Calculated results with some random noise added

CuAu-I ordered InGaAs2 (space group P-4m2), Ga vacancy beside substitutional Si on the Ga sublattice, an ordered alloy | approximate HSE06 (remark: Si_Ga–v_Ga can rearrange into a lower defect; v_Ga can rearrange into a lower defect) | fixed-charge binding energy for Si_Ga(+1) + v_Ga(-2) → Si_Ga–v_Ga(-1): 0.57 eV
monoclinic Ga2O3, Ga interstitial next to C at a site normally held by O | approximate HSE06 | charge-neutral pair binding energy: 4.02 eV
zinc-blende ZnS, nearest-neighbour configuration of H at an interstitial site and interstitial H | approximate HSE06 | binding energy (Fermi level at the valence band's top): -0.66 eV
fluorite CaF2, V_Ca-H_i pair | approximate HSE06 | defect-pair binding energy for v_Ca(-1) + H_i(+1) → v_Ca–H_i(0): 1.67 eV
crystalline InGaZnO4, with Ga and Zn ordered in rows, Li at a site normally held by Zn as a nearest neighbour of the Ga_Zn substitutional defect | approximate HSE06 | binding energy (positive if they attract) (Ga_Zn(+1) + Li_Zn(-1) → Ga_Zn–Li_Zn(0)): 0.39 eV
hexagonal GaN, nearest-neighbor pair of a Be atom at an interstitial site and Mg substituting for Ga | approximate HSE06 | binding energy (Fermi level at mid-gap): 1.47 eV
diamond cubic Si (space group Fd-3m), Al on Si's site next to interstitial Li | approximate HSE06 | binding energy at E_F = mid-gap: 0.39 eV
α-quartz SiO2 (space group P3221), C on O's site next to N on O's site | approximate HSE06 (remark: C_O–N_O(-1) has rearranged away from the named sites; C_O–N_O(-1) may not be converged) | binding energy of the complex formed via C_O(0) + N_O(-1) → C_O–N_O(-1): 1.05 eV
ferroelectric orthorhombic HfO2, first-neighbour pair formed by Ti occupying one Hf site and one Al atom in place of a host Hf atom | approximate HSE06 (remark: the host may rearrange around Al_Hf–Ti_Hf(+1)) | binding energy of the complex formed via Al_Hf(0) + Ti_Hf(+1) → Al_Hf–Ti_Hf(+1): 0.63 eV
zinc-blende CdTe, one H atom in an interstitial position directly beside As at a site normally held by Te | approximate HSE06 | binding energy (positive if they attract) (Fermi level at mid-gap): 1.08 eV
cubic diamond (C), H_i interstitial beside Mg in place of one C atom | approximate HSE06 | binding energy (positive if they attract) (Mg_C(-1) + H_i(0) → Mg_C–H_i(-1)): 3.91 eV
wurtzite AlN, C_N-V_N complex | approximate HSE06 | binding energy (positive if they attract) (between neutral defects): 3.48 eV
2H-WSe2 (space group P63/mmc), nearest-neighbor pair of a vacancy on the Se site and Nb substituting for W | approximate HSE06 | binding energy (attraction positive) for Nb_W(-1) + v_Se(0) → Nb_W–v_Se(-1): -0.05 eV
α-Al2O3, C on O's site next to Mg on Al's site | approximate HSE06 | binding energy associated with C_O(-1) + Mg_Al(-1) → C_O–Mg_Al(-2): -1.22 eV
Hf0.5Zr0.5O2 in hafnia's polar orthorhombic form, with Hf and Zr in alternate (001) planes, H atom at an interstitial site beside Sc on the Hf site | approximate HSE06 | energy gain upon Sc_Hf(0) + H_i(+1) → Sc_Hf–H_i(+1): 0.17 eV
wurtzite ZnO, Li on Zn's site next to Mg on Zn's site | approximate HSE06 (remark: Li_Zn probably holds its hole too weakly here) | charge-conserving binding energy for Li_Zn(-1) + Mg_Zn(0) → Li_Zn–Mg_Zn(-1): -0.31 eV